Rough figures, taken from calculations and perturbed at random

When a nearest-neighbor pair of a F atom at an interstitial site and Sc at a Hf site in monoclinic HfO2 (P21/c) is calculated with approximate HSE06 (remark: Sc_Hf–F_i can rearrange into a lower defect; F_i can rearrange into a lower defect), the stabilization energy of the pair in Sc_Hf(-1) + F_i(-1) → Sc_Hf–F_i(-2) is 0.01 eV.
When C at a site normally held by N and Li on the Al sublattice on neighbouring sites in wurtzite AlN is calculated with approximate HSE06 (remark: C_N–Li_Al(+5) can rearrange into a lower defect; C_N–Li_Al(+5) may not be converged; C_N–Li_Al can rearrange into a lower defect; C_N(+4) may not be converged), the binding energy (positive if they attract) (C_N(+4) + Li_Al(+1) → C_N–Li_Al(+5)) is 5.7 eV.
We ran approximate HSE06 on the B_N-H_i pair in h-BN (P63/mmc) and found that its binding energy (positive if they attract) (B_N(-1) + H_i(+1) → B_N–H_i(0)) is 2.49 eV.